{"compound": "Na(110) on CuAlO2(01−12) (delafossite structure)", "method": "ML-r²SCAN+rVV10", "remark": "this method failed a lab check", "work of separation [J/m²]": 0.7}
{"compound": "Re(0001) on Mo2N(001) (anti-anatase structure)", "method": "ML-r²SCAN+rVV10", "remark": "this method failed a lab check", "work of separation [J/m²]": 4.2}